Rough figures, taken from calculations and perturbed at random.

The energy barrier for three-dimensional migration that approximate HSE06 assigns to Zn migration by the interstitial mechanism in Sc2O3 (Ia-3, bixbyite, charge +2) is about 0.6 eV.
Estimated energy barrier for three-dimensional migration for Si migration by the interstitial mechanism in ZnTe (F-43m, zinc-blende, charge 0) (approximate HSE06): about 0.4 eV.
Evaluating the energy barrier for three-dimensional migration for Ni(i) migration in lanthanum aluminum oxide LaAlO3 (R-3c, No. 167, rhombohedral, q=+1, unpaired electrons: 1) with approximate r2SCAN gives 2.01 eV.
For the migration energy for two-dimensional diffusion in the (0 0 1) plane for diffusion of aluminum-site zinc via aluminum vacancies in aluminum nitride AlN (P63mc, No. 186, wurtzite, q=-4) (remark: The guest and the vacancy have formal charges of one sign, so they may repel, and be kept together only by the definition), the approximate HSE06 value is about 2.30 eV.
The value we adopt for the approximate HSE06 migration energy for two-dimensional diffusion in the (0 0 1) plane of Mn(i) migration in lanthanum oxide La2O3 (P-3m1, No. 164, hexagonal, q=+3, unpaired electrons: 4) (remark: The lowest form's or the saddle's largest moves, in the smaller cell and then in HSE06, add up to over 0.8 Å, so HSE06's value is less sure) is 0.61 eV.
